ML estimates (not simulated directly)

Calculations on RuAl(110) on C-ended WC(0001) (tungsten carbide structure) with ML-r2SCAN+rVV10 (remark: this method failed a lab check) yield a work of separation W_sep of 5.90 J/m². Calculations on the Cu(111)/Al-ended AlB2(0001) interface with ML-r2SCAN+rVV10 (remark: this method failed a lab check) yield a work of separation W_sep of 3.09 J/m².